Estimated by a model fitted to DFT

Within ML-estimated r²SCAN, P migration by the interstitial mechanism in CdTe (space group F-43m) (zinc-blende, charge -1) is found to have a migration barrier of 0.77 eV.
Pd migration by the interstitial mechanism in GeO2 (space group P3121) (α-quartz, charge +1) was studied in ML-predicted r²SCAN, where its migration barrier equals 0.46 eV.
Interstitial Sc (Sc_i) diffusion in Si2N2O (disilicon dinitride oxide) (space group No. 36) (orthorhombic, charge state +1) was studied in ML-HSE06, where its migration barrier equals 0.81 eV.
Interstitial S (S_i) diffusion in HfO2 (hafnium(IV) oxide) (space group No. 14) (monoclinic, charge state 0) was studied in surrogate HSE06, where its migration barrier equals 1.73 eV.
Sc migration by the vacancy mechanism in Ir (space group Fm-3m) (fcc, on Ir's site, paired with a vacancy of Ir) was studied in ML-predicted r²SCAN, where its migration barrier equals 2.53 eV.
Interstitial Si (Si_i) diffusion in Al2O3 (aluminum(III) oxide) (space group No. 167) (corundum, charge state +2) was studied in ML-r²SCAN, where its migration barrier equals 2.66 eV.
Within ML-r²SCAN, interstitial C (C_i) diffusion in SiO2 (silicon(IV) oxide) (space group No. 154) (α-quartz, charge state -2) is found to have a migration barrier of 1.73 eV.
Within surrogate HSE06, Sn migration by the interstitial mechanism in TiO2 (space group P42/mnm) (rutile, charge +2) is found to have a migration barrier of 1.4 eV.
V_Si-mediated Nb_Si diffusion in SiC (carborundum) (space group No. 216) (3C, charge state 0) was studied in surrogate HSE06, where its migration barrier equals 5.46 eV.
Within ML-predicted HSE06, V_Te-mediated Si_Te diffusion in ZnTe (zinc telluride) (charge state 0) is found to have a migration barrier of 1.71 eV.
Ti migration by the vacancy mechanism in BAs (space group F-43m) (zinc-blende, on B's site, paired with a vacancy of B, charge -1) was studied in ML-predicted r²SCAN, where its migration barrier equals 3.41 eV.
V_N-mediated C_N diffusion in Si3N4 (trisilicon tetranitride) (space group No. 176) (β-phase, charge state 0) was studied in ML-predicted r²SCAN, where its migration barrier equals 5.07 eV.
Interstitial Ru (Ru_i) diffusion in BN (boron nitride) (space group No. 194) (hexagonal, charge state +2) was studied in estimated HSE06, where its migration barrier equals 0.82 eV.
Within estimated r²SCAN, interstitial Co (Co_i) diffusion in SnO (tin(II) oxide) (space group No. 129) (tetragonal, charge state +3) is found to have a migration barrier of 1.11 eV.
Interstitial Ag (Ag_i) diffusion in Cu2O (red copper oxide) (space group No. 224) (cuprite, charge state +1) was studied in ML-r²SCAN, where its migration barrier equals 0.29 eV.
Within estimated r²SCAN, Mo migration by the interstitial mechanism in GaSb (space group F-43m) (zinc-blende, charge +1) is found to have a migration barrier of 1.05 eV.
Interstitial Ga (Ga_i) diffusion in WS2 (tungsten(IV) sulfide) (space group No. 194) (bulk 2H, charge state +1) was studied in ML-r²SCAN, where its migration barrier equals 1.26 eV.
Within ML-predicted r²SCAN, V_O-mediated As_O diffusion in ZrSiO4 (zirconium(IV) silicate) (space group No. 141) (zircon-type, charge state -1) is found to have a migration barrier of 3.95 eV.
Within surrogate HSE06, interstitial Si (Si_i) diffusion in ZrO2 (zirconium(IV) oxide) (space group No. 14) (monoclinic, charge state 0) is found to have a migration barrier of 2.2 eV.
Si migration by the interstitial mechanism in WSe2 (space group P63/mmc) (bulk 2H, charge +2) was studied in estimated r²SCAN, where its migration barrier equals 1.33 eV.
Ta migration by the interstitial mechanism in GaAs (space group F-43m) (zinc-blende, charge +1) was studied in ML-predicted r²SCAN, where its migration barrier equals 1.59 eV.
Within surrogate HSE06, interstitial P (P_i) diffusion in GaN (gallium mononitride) (charge state +1) is found to have a migration barrier of 1.33 eV.
V_C-mediated S_C diffusion in C (carbon) (space group No. 227) (diamond-cubic, charge state -2) was studied in ML-HSE06, where its migration barrier equals 7.39 eV.
V_In-mediated Cd_In diffusion in In2O3 (diindium trioxide) (space group No. 206) (bixbyite, charge state -4) was studied in surrogate HSE06, where its migration barrier equals 2.06 eV.